ML estimates for possibly hypothetical materials (not simulated directly).

According to ML-r2SCAN+rVV10, a (110) slab of Ag2PS3 (space group P21/c) (from the bulk band edges) has an ionization potential (IP) of 5.87 eV.

At the ML-HSE06 hybrid DFT level, a (100) slab of AgZn2BSe4 (space group Pmn21) (from the bulk band edges) shows an ionization potential (IP) of 6.09 eV.

At the ML-HSE06 hybrid DFT level, a (11-20) slab of SnGe7P12 (space group R-3) (from the bulk band edges) shows an ionization potential (IP) of 5.18 eV.

At the ML-HSE06 hybrid DFT level, the (20-1) surface of Pb2Pt3O8 (space group C2/m) (from the bulk band edges) shows an ionization potential (IP) of 5.28 eV.

At the ML-r2SCAN meta-GGA level, a (01-11) slab of Sr10(VO4)6S (space group P-3) (from the bulk band edges) shows an ionization potential (IP) of 4.95 eV.

According to ML-HSE06 hybrid DFT, the (11-1) surface of BaCuF5 (space group Cm) (from the bulk band edges) has an ionization potential (IP) of 9.62 eV.

According to ML-HSE06 hybrid DFT, a (11-20) slab of Ba3P2Te6 (space group R-3c) (from the bulk band edges) has an ionization potential (IP) of 4.36 eV.

According to ML-HSE06 hybrid DFT, a (111) slab of CaMnF6 (space group Fm-3m) (from the bulk band edges) has an ionization potential (IP) of 11.23 eV.

At the ML-r2SCAN meta-GGA level, a (011) slab of monoclinic Ce2Si2O7 (from the bulk band edges) shows an ionization potential (IP) of 3.58 eV.

According to ML-HSE06 hybrid DFT, a (100) slab of La3RhOS5 (space group Pnma) (from the bulk band edges) has an ionization potential (IP) of 5.63 eV.

At the ML-r2SCAN+U level, a (10-2) slab of CoFeF5 (space group C2/c) (from the bulk band edges) shows an ionization potential (IP) of 7.55 eV.

At the ML-r2SCAN meta-GGA level, the (210) surface of KPm2OsO6 (space group P21/c) (from the bulk band edges) (remark: 4f levels left out) shows an ionization potential (IP) of 4.38 eV.

At the ML-HSE06 hybrid DFT level, a (011) slab of Ca(OH)I·4H2O (space group P-1) (from the bulk band edges) shows an ionization potential (IP) of 6.71 eV.

According to ML-HSE06 hybrid DFT, the (11-20) surface of Ba2EuVO6 (space group R-3) (from the bulk band edges) has an ionization potential (IP) of 6.52 eV.

According to ML-HSE06 hybrid DFT, the (321) surface of K3Li3Co2O6 (space group Pm-3n) (from the bulk band edges) has an ionization potential (IP) of 4.56 eV.

According to ML-HSE06 hybrid DFT, the (100) surface of Cd5NiO6 (space group C2/m) (from the bulk band edges) has an ionization potential (IP) of 5.58 eV.

At the ML-r2SCAN meta-GGA level, a (111) slab of La3GaVS7 (space group P21/c) (from the bulk band edges) shows an ionization potential (IP) of 4.71 eV.

According to ML-r2SCAN meta-GGA, a (132) slab of Mg2PSe (space group Cmmm) (from the bulk band edges) has an ionization potential (IP) of 4.58 eV.

According to ML-HSE06 hybrid DFT, a (01-12) slab of ScTi6N9 (space group R-3) (from the bulk band edges) has an ionization potential (IP) of 5.18 eV.

According to ML-HSE06 hybrid DFT, a (010) slab of Be2AsN3 (space group Cmc21) (from the bulk band edges) has an ionization potential (IP) of 7.02 eV.

At the ML-HSE06 hybrid DFT level, a (11-20) slab of HgGa4P4S (space group R3m) (from the bulk band edges) shows an ionization potential (IP) of 5.71 eV.

At the ML-HSE06 hybrid DFT level, a (100) slab of Tl7In7Si2Te14S3 (space group I4/mcm) (from the bulk band edges) shows an ionization potential (IP) of 5.41 eV.

According to ML-HSE06 hybrid DFT, a (100) slab of BeAlMoO4 (space group Pnma) (from the bulk band edges) has an ionization potential (IP) of 4.97 eV.

According to ML-HSE06 hybrid DFT, the (010) surface of Tl2InGaTe4 (space group C2/c) (from the bulk band edges) has an ionization potential (IP) of 4.91 eV.